Approximate values: calculated results with some random noise added.

Here the ΔSBH for electrons for Ga_Ge on the film side of the a-Ti$_{0.50}$(Si,Ge)0.50/Si$_{0.5}$Ge$_{0.5}$ contact (sample 11, site 6, neighbors: 1 Ti + 4 Ge + 1 Si) is given by approximate r²SCAN (VASP, unrelaxed) as 0.1 eV.
If you need the partitioning energy (bulk Si$_{0.75}$Ge$_{0.25}$ minus bulk Si) for an interstitial O atom at the Si$_{0.75}$Ge$_{0.25}$-on-Si(110) interface (areal density 1.19 × 10¹⁴ cm⁻²) (remark: the alloy is an ordered stand-in), approximate r²SCAN gives about -0.17 eV.
For the aluminum–vacancy pair moving on the gold sublattice in gold (Au), the energy of the highest saddle point for an impurity jump at the approximate r²SCAN level of theory is about 0.28 eV.
The predicted hole barrier from SnO into In$_2$S$_3$ for the SnO(001) (P4/nmm)/In$_2$S$_3$(001) (I4$_1$/amd) heterointerface, using approximate r²SCAN+rVV10 with HSE06 band edges, is 1.26 eV.
Note on the (Al$_\text{Si}$–Ga$_\text{Si}$) defect complex in quartz (silica) (P3$_2$21): E$_{bind}$ for neutral defects (positive if bound) with approximate HSE is 0.66 eV.
When the carbon–vacancy pair moving on the oxygen sublattice in hexagonal lanthanum oxide (P$\bar{3}$m1, neutral charge state) is treated with approximate r²SCAN, the upper bound to the energy barrier for migration in three dimensions is about 1.0 eV.
As for N on O's site next to Y on Zr's site in monoclinic ZrO2 (P21/c), the metastable ε(+3/+2) − E$_v$ with approximate HSE comes out at about 1.45 eV.
Applied to the (Al$_\text{Hf}$–Si$_\text{Hf}$) defect complex in ordered Hf$_{0.5}$Zr$_{0.5}$O$_2$ (Pc, long-range-ordered alloy), approximate HSE gives the metastable E$_c$ − ε(-1/-2) as 0.2 eV.
Applied to the (As$_\text{Si}$–Sb$_\text{Si}$) defect complex in zinc-blende Si$_{0.5}$Ge$_{0.5}$ (long-range-ordered alloy), approximate r²SCAN gives the ε(+2/+1) − E$_v$ as 0.45 eV.
Approximate HSE | Ge on Si's site next to Hf on Si's site in alpha-quartz SiO2 (P3221) | E$_c$ − ε(0/-1) | about 0.9 eV
Going by approximate HSE, the [0 0 1] migration barrier for diffusion of interstitial tungsten in rutile germanium dioxide (P4$_2$/mnm, 3+ charge state, unpaired electrons: 1) should be 2.6 eV.
Entry for the (Al$_\text{Si}$–Ga$_\text{Si}$) defect complex in silicon (Si): approximate HSE E$_{bind}$ for neutral defects (positive if bound) = 0.37 eV.
